formula, symmetry, case, method, remark, result
Cu2HgSiTe4, "P1, triclinic", -, ML-hybrid DFT (HSE06), -, electronic dielectric constant 10.7
Sb2TeTi5 (101) surface, "I4/mcm, tetragonal", -, an ML model of the study of adsorption in HSE06 (starting from r2SCAN's structures), -, energy of hydrogen adsorption with the Heyd–Scuseria–Ernzerhof (HSE06) functional -1.37 eV
CoNiB, Pnma, "B migration by the vacancy mechanism, path: the easiest", ML-r2SCAN on a learned potential's paths, -, activation barrier for hopping 1.48 eV
FeHf2Ru2Zn8Zr16, "P-4m2, tetragonal", -, ML-DFT (r2SCAN), -, ΔE_f -0.25 eV/atom
MgP2Pd3Pt2, "Immm, orthorhombic", -, ML-DFT (r2SCAN), -, plasma energy 3.78 eV
BaPd(SeO3)2, C2/c, -, ML-DFT (r2SCAN), -, ΔE_f -1.34 eV/atom
W(110) in contact with V-ended aluminium diboride-type VB2(0001), -, -, ML-r2SCAN+rVV10, this method failed a lab check, work of separation 6.18 J/m²
amorphous 66.7In2O3-23.8Ta2O5-9.5ZrO2 (mol%), -, -, ML-r2SCAN+rVV10, a learned potential made the glass, energy of formation -2.29 eV/atom